Estimates from a network trained on simulations for known or invented materials.

[an ML model of the study of a defect (r²SCAN, against HSE06's band edges)] lanthanum oxide in P42/n, Zr at the La position (remark: further charges may be stable): defect formation energy E_f (EF at midgap, most favorable chemical potentials) = -0.59 eV
[ML-r²SCAN with HSE06 band edges] Zr2N2S in Immm, N on S's site (remark: further charges may be stable): (0/1−) thermodynamic transition level above the valence band edge = 0.36 eV
[ML-r²SCAN] pyrochlore Tb2Ru2O7, Tb and Ru on each other's sites, charge: 0: antisite pair formation energy (nearby sites) = 3.11 eV
[an ML model of the study of a defect (r²SCAN, against HSE06's band edges)] Zn2SiO4 in Pbca, interstitial H (remark: further charges may be stable): defect formation energy E_f (EF at midgap, most favorable chemical potentials) = 0.34 eV
[ML-r²SCAN0] La4Gd3LuS3O9 in P1 (remark: without LO-TO splitting): highest optical phonon frequency at Γ = 587 cm⁻¹
[ML-r²SCAN] Ba in contact with AlN(000-1): interfacial energy = 1.53 J m-2
[ML-DD-RSH-CAM with spin-orbit coupling] K5SmBi4S10 in C2/m (remark: 4f levels left out): predicted electronic band gap = 2.39 eV
[ML-r²SCAN] Ag2CdPbS4 in Pmn21, Ag_Cd–Cd_Ag double antisite, charge: 0: antisite pair formation energy (nearby sites) = 0.09 eV
[ML-r²SCAN with HSE06 band edges] Er5Ga3 in contact with Ga2AsP(001) (remark: this method failed a lab check; 4f levels left out): Schottky barrier to the conduction band = 0.67 eV
[ML-r²SCAN with HSE06 band edges] BaGa(BO3)F2 in P63/m, Cl at the O position, at the defect's most favorable μ limit (remark: further charges may be stable): energy of defect formation with the Fermi level at the gap centre = 2.46 eV
[ML-r²SCAN+rVV10] amorphous Ta76Y16Ni8 oxide (remark: a learned potential made the glass): Young modulus = 95 GPa
[ML-r²SCAN+rVV10 with HSE06 band edges] Pd3Se2S8 in P-3m1, As at the S position (remark: further charges may be stable): (1+/0) thermodynamic transition level above the valence band edge = 0.39 eV
[ML-r²SCAN+rVV10] Co(0001)/orthorhombic perovskite-type NaTaO3(001) (remark: this method failed a lab check): interfacial work of separation = 1.19 J m-2
[ML-r²SCAN+rVV10] CeH2I2 in R-3m: predicted electronic band gap = 1.07 eV
[ML-RPBE] Ca5Ag4Sn in P4/mmm, (112) facet: adsorption energy of atomic hydrogen at the GGA-RPBE level = -0.33 eV
[ML-BEEF-vdW, on RPBE's structures] Ca2TlTaO6 in P21/c, (10-1) facet: E_ads(O) from BEEF-vdW = 2.24 eV
[ML-r²SCAN] GaAl/a-ZrO2 (remark: a learned potential made the glass; this method failed a lab check): Φm,eff = 3.74 eV
[ML-r²SCAN+rVV10 with HSE06 band edges] tetragonal InGaAs2(100) [zincblende (110)] contacted by WC-type ZrTe(10-10) (remark: this method failed a lab check): Schottky barrier to the conduction band = 0.19 eV
[ML-r²SCAN+rVV10] cubic ZrRu(110) deposited on orthorhombic Ag2O3(010) (remark: this method failed a lab check): interfacial work of separation = 6.96 J m-2
[ML-r²SCAN] Sb in Ni at 400 K: GB segregation free energy = -0.76 eV
[ML-r²SCAN] Ba3SrAl2Ta2O12 in C2/c, (111) surface: surface formation energy = 1.25 J m-2
[ML-r²SCAN+rVV10] Y5AsTe4 in Immm: predicted electronic band gap = 0.00 eV
[ML-r²SCAN] Nb2CoB6 in R-3m, (01-12) facet: work function φ = 4.47 eV
[ML-r²SCAN] CdAuF6 in P21/c (remark: without LO-TO splitting): highest optical phonon frequency at Γ = 590 cm⁻¹
[ML-r²SCAN] Zr2Pd in contact with InAs(001): interfacial energy = -0.44 J m-2
[ML-HSE] boron monoselenide in P4/m, B vacancy defect (remark: further charges may be stable): (0/1−) thermodynamic transition level above the valence band edge = 0.66 eV
[ML-r²SCAN] LaH2 in contact with Si(110), with interfacial Au: interfacial energy = -0.03 J m-2
[ML-r²SCAN] TiWFe4Al2 in P4/mmm, (001) facet: ionization energy = 4.05 eV
[ML-r²SCAN+rVV10] monolayer GaTe in contact with IrO2(110): unrelaxed work of adhesion = 0.65 J m-2
[ML-r²SCAN+rVV10] Fm-3m TiC(100) on Im-3m V(100), fit 3 (remark: this method failed a lab check): interfacial work of separation = 4.75 J m-2
[ML-GGA-PBEsol] Ti8Nb8Sb2C3N4 in Pmma: shear modulus of elasticity = 103 GPa
[ML-r²SCAN] CoAgTe12Pt4 in C2/m: room-temperature resistivity = 55 μΩ-cm